| Compound | Space group | Theory | Reflectivity at 650 nm [%] |
|---|---|---|---|
| Y2Ir3InFe4 | Cm, No. 8 | ML-r2SCAN | 56.4 |
| Mo4Ni2C | Fd-3m | ML-r2SCAN | 61.1 |
| Ni8GaSb2 | C2/m, No. 12 | ML-r2SCAN | 59.3 |
| Sr7MgSb4N2 | P-31m | ML-r²SCAN+rVV10 | 24.9 |
| Zn2Si3Pd10 | Fd-3m, No. 227 | ML-r2SCAN | 59.9 |
| Ca2Sc3Zn | R-3m, No. 166 | ML-r2SCAN | 60.9 |
| Ba4Sr8In15Fe2Ru4 | P2/m, No. 10 | ML-r2SCAN | 55.0 |
| Pr4Sc2VPdSe2 | Pc, No. 7 | ML-r2SCAN | 51.8 |
| ScMgPtPd | P4mm, No. 99 | ML-r2SCAN | 65.0 |
| YPd5Bi2 | Immm, No. 71 | ML-r2SCAN | 56.5 |
| Sc4GeAs2S | P2/m, No. 10 | ML-r2SCAN | 40.9 |
| Cu7Zn4Si | P-1, No. 2 | ML-r2SCAN | 72.0 |